Estimated by a model fitted to DFT

## P6/mmm NbAu2(10-10) on Fm-3m LaSb(100)
estimated r2SCAN+rVV10 results
work of separation (WoS): 2.56 J/m2

## TiC(100) [Fm-3m] deposited on WSi2(101) [I4/mmm]
estimated r2SCAN+rVV10 results
work of separation (WoS): 2.76 J/m2

## Tc(10-10) [P63/mmc] deposited on MoSi2(001) [I4/mmm]
estimated r2SCAN+rVV10 results
work of separation (WoS): 4.66 J/m2

## PtSb(10-10) [P63/mmc] deposited on Mo5Ge3(110) [I4/mcm]
estimated r2SCAN+rVV10 results
work of separation (WoS): 2.49 J/m2

## Mo2N(001) [I41/amd] deposited on Mg(10-10) [P63/mmc]
estimated r2SCAN+rVV10 results
work of separation (WoS): 2.58 J/m2

## Sc5Ge3(10-10) [P63/mcm] deposited on CuAl2(101) [I4/mcm]
estimated r2SCAN+rVV10 results
work of separation (WoS): 2.78 J/m2

## TiAl(101) [P4/mmm] deposited on HfN(100) [Fm-3m]
estimated r2SCAN+rVV10 results
work of separation (WoS): 2.4 J/m2

## ZrB2(10-11) [P6/mmm] deposited on CuNbO3(021) [C2/m]
estimated r2SCAN+rVV10 results
remark: this method failed a lab check: work of separation
work of separation (WoS): 2.33 J/m2

## TiO2(101) [I41/amd] deposited on Te2O5(001) [P21]
estimated r2SCAN+rVV10 results
work of separation (WoS): 0.79 J/m2

## Ag(100) [Fm-3m] deposited on La(100) [Fm-3m]
estimated r2SCAN+rVV10 results
work of separation (WoS): 2.05 J/m2

## BAs(100) [F-43m] deposited on Ag3PS4(100) [Pmn21]
estimated r2SCAN+rVV10 results
work of separation (WoS): 1.42 J/m2

## Cu(100) [Fm-3m] deposited on PmPo(100) [Fm-3m]
estimated r2SCAN+rVV10 results
work of separation (WoS): 1.86 J/m2